Estimated by a model fitted to DFT

When the Ca-terminated orthorhombic perovskite-type CaZrO$_{3}$ (010)–CuAu (101) interface is calculated with ML-r2SCAN+rVV10 (remark: this method failed a lab check: a work of adhesion's change between two substrates), the interfacial cleavage energy is 1.02 J m-2. When Cmcm BaZnOS (010) deposited on P2$_{1}$/c Ba$_{2}$Bi$_{2}$O$_{5}$ (011) is calculated with ML-r2SCAN+rVV10, the work of separation (WoS) is 0.72 J m-2. We ran ML-r2SCAN+rVV10 on P6/mmm NbB$_{2}$ (10-11) deposited on Fm-3m LaTe (100) and found that its work of separation (WoS) is 1.52 J m-2. We ran ML-r2SCAN+rVV10 on P6$_{3}$/mmc MoS$_{2}$ (0001) deposited on P4/nmm LaOF (100) and found that its work of separation (WoS) is 0.43 J m-2. We ran ML-r2SCAN+rVV10 on Pm-3m RuAl (111) deposited on R-3c Ga$_{2}$O$_{3}$ (0001) (remark: this method failed a lab check: work of separation) and found that its work of separation (WoS) is 2.41 J m-2. We ran ML-r2SCAN+rVV10 on Pnma MoO$_{3}$ (100) deposited on Pm-3m KMgF$_{3}$ (110) and found that its work of separation (WoS) is 0.2 J m-2. When P-3m1 Ac$_{2}$O$_{3}$ (0001) deposited on Fm-3m RbBr (100) is calculated with ML-r2SCAN+rVV10, the work of separation (WoS) is 0.38 J m-2. When R-3m HgIn (01-12) deposited on P6$_{3}$/mmc NiAs (10-11) is calculated with ML-r2SCAN+rVV10, the work of separation (WoS) is 1.74 J m-2. When P4/mmm FePt (100) deposited on Pm-3n W (100) is calculated with ML-r2SCAN+rVV10, the work of separation (WoS) is 5.52 J m-2. We ran ML-r2SCAN+rVV10 on the rhenium diboride-type ReB$_{2}$ (11−20)–Y (0001) interface (remark: this method has passed no lab check, and failed one on pairs that react) and found that its interfacial cleavage energy is 3.95 J m-2. We ran ML-r2SCAN+rVV10 on Ru(0001) on TaN-ended Ta2N(11−21) (ε-Fe2N structure) (remark: this method has passed no lab check, and failed one on pairs that react) and found that its interfacial cleavage energy is 5.06 J m-2. We ran ML-r2SCAN+rVV10 on Pnma ZrGe (110) deposited on P4/nmm SnO (001) (remark: this method failed a lab check: work of separation) and found that its work of separation (WoS) is 0.77 J m-2. When Fd-3m MgSc$_{2}$S$_{4}$ (100) deposited on P4$_{2}$/nmc HfO$_{2}$ (001) is calculated with ML-r2SCAN+rVV10, the work of separation (WoS) is 1.06 J m-2. When Fm-3m Li$_{2}$S (110) deposited on R3m BaTiO$_{3}$ (11-20) is calculated with ML-r2SCAN+rVV10, the work of separation (WoS) is 1.24 J m-2. We ran ML-r2SCAN+rVV10 on P3$_{1}$21 BaZnO$_{2}$ (01-12) deposited on P4/nmm AcOCl (001) and found that its work of separation (WoS) is 0.94 J m-2. We ran ML-r2SCAN+rVV10 on R32 Ni$_{3}$S$_{2}$ (10-11) deposited on Amm2 BaTiO$_{3}$ (100) (remark: this method failed a lab check: work of separation) and found that its work of separation (WoS) is 1.25 J m-2. When Fddd TiSi$_{2}$ (001) deposited on Pm-3m TiRe (100) is calculated with ML-r2SCAN+rVV10, the work of separation (WoS) is 5.24 J m-2. We ran ML-r2SCAN+rVV10 on P4$_{2}$/n Hf$_{3}$Ge (100) deposited on P4/nmm BiOCl (001) (remark: this method failed a lab check: work of separation) and found that its work of separation (WoS) is 1.07 J m-2. When Ce(001) on PdSi(111) (MnP structure) is calculated with ML-r2SCAN+rVV10 (remark: this method has passed no lab check, and failed one on pairs that react), the interfacial cleavage energy is 3.02 J m-2. When P21/c MoO2(010) on Im-3m Li(110) is calculated with ML-r2SCAN+rVV10, the work of separation (WoS) is 2.43 J m-2. We ran ML-r2SCAN+rVV10 on Pm-3m MgAg (100) deposited on F-43m InP (110) (remark: this method failed a lab check: work of separation) and found that its work of separation (WoS) is 1.3 J m-2. When P6$_{3}$/mcm Y$_{5}$Ge$_{3}$ (0001) deposited on P6$_{3}$/mmc Nb$_{2}$AlC (0001) is calculated with ML-r2SCAN+rVV10, the work of separation (WoS) is 3.56 J m-2. When Im-3m Nb(111) on Pm-3m MgAg(100) is calculated with ML-r2SCAN+rVV10, the work of separation (WoS) is 2.92 J m-2. When Im-3m W (110) deposited on Pm-3m NdHg (111) is calculated with ML-r2SCAN+rVV10, the work of separation (WoS) is 3.08 J m-2. When P4/mmm TiAl (110) deposited on P-3m1 SrZn$_{2}$P$_{2}$ (10-11) is calculated with ML-r2SCAN+rVV10 (remark: this method failed a lab check: work of separation), the work of separation (WoS) is 1.39 J m-2. When Pm-3m Pd$_{3}$Sn (110) deposited on Pnma Sr$_{3}$SiO (100) is calculated with ML-r2SCAN+rVV10 (remark: this method failed a lab check: work of separation), the work of separation (WoS) is 2.28 J m-2. We ran ML-r2SCAN+rVV10 on R-3m SrZrN$_{2}$ (10-14) deposited on F-43m NbFeSb (110) and found that its work of separation (WoS) is 1.52 J m-2. We ran ML-r2SCAN+rVV10 on Fm-3m Cu(100) on P4/mbm KAlF4(001) (remark: this method failed a lab check: work of separation) and found that its work of separation (WoS) is 0.18 J m-2. When Fm-3m LaBi (100) deposited on Fm-3m Ir (111) is calculated with ML-r2SCAN+rVV10, the work of separation (WoS) is 2.69 J m-2. When Pm-3m HoHg (110) deposited on Cmcm TaB (001) is calculated with ML-r2SCAN+rVV10, the work of separation (WoS) is 3.02 J m-2. When Pm-3m TbZn (100) deposited on Fm-3m LuS (100) is calculated with ML-r2SCAN+rVV10, the work of separation (WoS) is 1.78 J m-2. When P-3m1 CaMg$_{2}$Sb$_{2}$ (0001) deposited on R-3c AlF$_{3}$ (0001) is calculated with ML-r2SCAN+rVV10, the work of separation (WoS) is 1.1 J m-2.